Crystal; Space group; System; Theory; Remark; Result
Y0.5La0.5GaO3–Ca0.5Pb0.5Sn0.5Ti0.5O3 heterointerface, strained to CaTiO3 (001); -; -; an ML model of a dielectric-dependent hybrid+SOC; this method failed a lab check; CBO (Ca0.5Pb0.5Sn0.5Ti0.5O3 − La0.5Y0.5GaO3) -1.39 eV
crystalline HfWN2 on amorphous SiO2; -; -; ML-r²SCAN; a learned potential made the glass; work of separation with slabs frozen at the interface geometry 0.70 J m⁻²
PbPtBr6; C2/c; Yb_Pb center; an ML model of the study of a defect (r2SCAN+rVV10, against HSE06's band edges, with one trapped carrier's self-interaction removed); further charges may be stable; mid-gap defect formation energy in the most favourable chemical-potential limit 0.42 eV
kappa-phase Hf9Re4B(10-10) surface; -; -; ML-r²SCAN; -; vacuum work function 3.63 eV
RhTe (10-11)/RbSmSe2 (0001) Schottky contact; -; -; ML-r2SCAN+rVV10 with HSE06 band edges; "this method failed a lab check; 4f levels left out"; Schottky barrier to the conduction band 2.51 eV
Cu3AgHg2Ge2S8; P-1; Bi on Ge's site, in the growth that favours it most; ML-r2SCAN+rVV10 with HSE06 band edges; further charges may be stable; defect formation enthalpy with the Fermi energy at midgap 1.43 eV
SrSnO3–BaGe0.5Sn0.5O3 heterointerface, strained to SrSn0.75Ti0.25O3 (001); -; -; an ML model of a dielectric-dependent hybrid+SOC; this method failed a lab check; CBO (BaSn0.5Ge0.5O3 − SrSnO3) -2.00 eV
Mg2Zn3B4Se2S9; Cmc21; neutral V_S center, S-rich regime; ML-r²SCAN; -; formation energy 3.46 eV